1. FeIr₁₆Ni₁₂Zr₃ (P3̄1m): ML-DFT-r2SCAN E_f -0.25 eV/atom
2. ZnVO3 (Pnma): ML-r2SCAN+U+rVV10 E_f -2.10 eV/atom
3. Fd3̄m Ge(110) on F4̄3m ScPdSb(110): ML-r2SCAN+rVV10 (remark: this method failed a lab check) work per unit area to separate the interface into two free surfaces 1.82 J/m^2
4. LaRhSb (Cmcm): ML-DFT-r2SCAN plasma frequency ωp 3.20 eV
5. amorphous As85Al15 oxynitride with 13% N: an ML model of a learned potential density 3.69 g/cc
6. bilayer of MgCl₂: ML-r2SCAN+rVV10 (remark: this method failed a lab check) energy per unit area required to separate the layers 0.168 J/m^2
7. Sc3RuC4 on AlGaN2(0001): ML-r2SCAN with HSE06 band edges (remark: this method failed a lab check) Schottky barrier height for electrons 1.08 eV
8. Nb3CuB3 (Cmcm): ML-DFT-r2SCAN E_f -0.65 eV/atom